* BaZn(CN2)2 (100) surface (Pbca, No. 61), from the bulk band edges: ML-HSE valence band maximum below the vacuum level 5.8 eV
* melt-quenched amorphous Se48Ge39Sb13: an ML model of a learned potential mass density (ρ) 4.8 g/cm3
* amorphous Mo65Ti27Co8: ML-r²SCAN (remark: a learned potential made the glass; the modulus is about 15% above a fully relaxed glass's) elastic modulus 133 GPa
* melt-quenched amorphous Te60Ge25Se15: ML-r²SCAN+rVV10 (remark: a learned potential made the glass) ΔEf 0.0 eV/atom
* F impurity in Cu at T = 450 K: ML-r²SCAN ΔG_seg (bulk → GB) -1.0 eV
* Sr2MgAs2 (Cmc21), N on As's site: ML-r²SCAN+rVV10 with HSE06 band edges (remark: further charges may be stable) (0/-1) charge transition level above the VBM 1.9 eV
* NaErSe2 (P31), at 300 K: ML-r²SCAN+rVV10 κ_lat without phonon-isotope scattering 2.6 W m-1 K-1
* melt-quenched amorphous Te67Ge19Ga14: ML-r²SCAN (remark: a learned potential made the glass) ε(0) 24